Values estimated by a neural network for materials that may not exist

CeCo2Al (Pmma), (001) facet; ML-RPBE; adsorption energy of OH by RPBE: -1.29 eV
film of largely disordered AlAu on a-HfSiO4, interfacial oxygen 7 nm⁻²; ML-r²SCAN (remark: a learned potential made the glass; this method failed a lab check); effective work function: 4.37 eV